Estimates from a network trained on simulations for materials that may not exist (not simulated directly)

Formula & Space group & Method & Estimated VBM–CBM gap [eV] \\
\hline
K3NbS3Te & P1 & ML-HSE06 & 2.6 \\
AgCu3P8 & Pc & ML-HSE06 & 1.4 \\
AgNbS3 & Cmcm & ML-HSE06 & 0.1 \\
Ga4SiGe3O14 & P2 & ML-HSE06 & 4.5 \\
Na12O7S & R-3 & ML-HSE06 & 2.6 \\
AsCuTe3 & Cmc21 & ML-HSE06 & 0.0 \\
C15H10ClFO2S & P-1 & ML-HSE06 & 3.8 \\
Al2BaLa2O8Sr & P2/c & ML-HSE06 & 5.9 \\
Au3LiTe4Ti & P-43m & ML-HSE06 & 1.6 \\
LiIn4AlS8 & Pbcm & ML-GW (G0W0@r2SCAN) & 2.4 \\
Ba10Cd2O15Sr3 & P-1 & ML-DD-r2SCANH with spin-orbit coupling & 4.4 \\
Bi6Os2P6Ru2Th & Im-3 & ML-HSE06 & 0.3 \\
GaS2ScSe & C2/m & ML-HSE06+D3 & 2.3 \\
P3K2PuO6 & C2/m & ML-HSE06 & 2.4 \\
O48PdSn15Sr16 & I4/m & ML-HSE06 & 2.9 \\
AcCaTiTaO6 & F-43m & ML-HSE06 & 0.0 \\
As2K3O8Y & P-3m1 & ML-GW (G0W0@r2SCAN) & 7.3 \\
As4SnTiZn2 & Pc & an ML model of an optimally tuned hybrid with spin-orbit coupling & 1.0 \\
Cl4HgSn & C2/c & ML-HSE06 & 3.1 \\
Cl3HPu4 & R-3m & ML-HSE06 & 0.0 \\
BiMg3Al5Se9 & Pm & ML-HSE06 & 1.8 \\
B20Ca3Hf5Ru30Y2 & Pmmm & ML-HSE06 & 0.0 \\
K2YSbSe4 & P2/m & ML-HSE06 & 1.9 \\
AgCdP & F-43m & ML-HSE06 & 0.0 \\
Ba3Pt2 & R-3m & ML-HSE06 & 0.0 \\
K3Li5Mo2O11 & Fmm2 & ML-HSE06 & 4.5 \\
As7Si11 & P2/m & ML-HSE06 & 1.4 \\
Cs2KLuI6 & C2/c & ML-HSE06 & 4.5 \\
BaRh2Sb15Si2Zn3 & Amm2 & ML-HSE06 & 0.0 \\
As12Ge2In2O49Ti6 & R-3 & ML-HSE06 & 4.8 \\
Be15Cu8Ga8InTe32 & P-4 & ML-HSEsol & 0.0 \\
KCu2SiO4 & Pmn21 & ML-HSE06 & 1.1 \\